Learned estimates of DFT results

[ML-r2SCAN meta-GGA] interface between Zr3Pd and amorphous HfO2 (remark: a learned potential made the glass): unrelaxed work of separation = 3.48 J/m²